In₀.₃₇₅Al₀.₆₂₅As₀.₅₆₂₅Sb₀.₄₃₇₅/InAlAs (In content 43.75%) heterojunction on a (001) AlAs₀.₂₅Sb₀.₇₅ substrate
functional: ML-HSE06+SOC
remark: this method failed a lab check
VBO (In₀.₃₇₅Al₀.₆₂₅As₀.₅₆₂₅Sb₀.₄₃₇₅ − In₀.₄₃₇₅Al₀.₅₆₂₅As): 0.25 eV